Surrogate-model predictions

## zinc-blende GaP, nearest-neighbour pair of Mo substituting for Ga and substitutional C on the Ga site
ML-predicted HSE06 results
remark: shallow levels aren't counted
ε(-1/-2) referenced to the valence band edge: 2.06 eV

## SiC, W on interstitial sites, q = +2, 3C
ML-estimated r2SCAN results
activation energy for migration: 1.81 eV

## silicon, As on Si's site next to F on Si's site
estimated HSE06 results
binding energy in the neutral charge state: 1.86 eV

## monoclinic HfO2, Mo_Hf substitution paired with a Ni interstitial
ML-HSE06 results
fixed-charge binding energy (q = 0): 0.44 eV